Estimates, from a fitted model

# ML-estimated highest zone-center phonon frequency [cm⁻¹]; ML-estimated Debye temperature Θ_D [K]; ML-estimated linear thermal expansivity [10⁻⁶/K]
Cd8Cs is 150, 170, 29.5
Os2CuI is 260, 190, 10.5
SnFeF4 is 510, 284, 15.7
Rb2Br4Pd (P4/mmm) is 240, 131, 43.8
MoMn3O6 is 750, 417, 11.0
InZnO3 is 630, 428, 8.1
monoclinic NiMnLa2S6 (P2_1/c) is 360, 296, 14.8
Al4S5Cl2 is 560, 296, 15.8
orthorhombic TmNdS3 (Pnma) is 330, 283, 11.6
Sr5O2.8Se1.2 is 360, 290, 16.3
W2ZnSe6 is 310, 204, 11.7
Tb3FeO6 is 660, 427, 8.5
Ta3Te5Cl7 is 330, 161, 22.3
PtScBa is 200, 168, 14.2
AuBiGd is 150, 181, 13.1
RbVSF4 is 740, 226, 26.9
S3PtCl11 is 550, 151, 33.3
F5Sb is 750, 234, 26.0
In2Cr2Na2O7 is 620, 510, 11.4
MnReC2 is 830, 508, 7.5
Ga4Ni3SrO10 is 740, 492, 10.7
SrB0.96Cr0.04O2 is 1400, 410, 11.8
BeAl2H8 is 2300, 466, 16.4
MnCaH9 is 2100, 527, 19.8
Bi1.36Sb0.64O3 is 670, 237, 12.4
Ti0.48Nb0.52Se2 is 320, 233, 13.0
RhSe0.11S1.89 is 420, 341, 9.8
Pb2MnWO6 is 790, 288, 9.9
Cd0.05Zn0.95SiP2 is 500, 455, 5.5
LuF2.55Cl0.45 is 540, 310, 17.0
SnTl3S3 is 320, 129, 19.5
Rh2Fe6Cu3Se15 is 280, 238, 13.2